an ML model of the study of a defect (r2SCAN, against HSE06's band edges) gives hydrogen in an interstitial position in CsPd2Te3 in R-3m, #166 (remark: further charges may be stable) a defect's formation energy in mid-gap, under the growth that favours it of 1.4 eV. ML-r²SCAN predicts that Ir2FeGa in Pmm2 has a plasma frequency of 4.3 eV. ML-r2SCAN+rVV10 predicts that LaSb7S12 in P2_1/m, #11 has a bulk modulus of 29 GPa. ML-r2SCAN+rVV10 predicts that the (112) surface plane of InAl3S5 in C2, #5 has a surface energy of 0.5 J/m2.